{"compound": "HfPN3", "space_group": "Cc", "system": "at 300 K", "method": "ML-r²SCAN", "lattice thermal conductivity κ_l in the c direction [W m⁻¹ K⁻¹]": 10.8}